Surrogate-model predictions.

- trigonal S2SeSr3 (P-3m1), at 300 K: ML-r2SCAN+rVV10 median free path ℓ of the phonons that carry heat 33.4 nm
- film of trigonal tin diselenide (0001) on tetragonal copper gallium diselenide (110): ML-r2SCAN+rVV10 interface dipole (ID) 0.24 eV
- tetragonal O2SeV2 (I4/mmm): ML-r²SCAN (remark: probably metallic, and in good metals electrons carry most of the heat) κph,min 1.33 W/(m K)
- monoclinic BeO14Se3Zn5 (Cc): ML-r²SCAN electron polaron coupling constant α 2.87